Predictions of a model fitted to DFT for possibly hypothetical materials (not first-principles results).

| compound | space group | theory | interband ε2 (5 eV) |
|---|---|---|---|
| trigonal HfNbZn2Ga2 | P-3m1 | ML-DFT-r2SCAN | 13.7 |
| tetragonal ZnHf3W4 | I4/mmm | ML-DFT-r2SCAN | 14.3 |
| rhombohedral Ca2YAl9 | R-3m | ML-DFT-r2SCAN | 4.87 |
| orthorhombic YMg2Ca | Cmcm | ML-DFT-r2SCAN | 3.74 |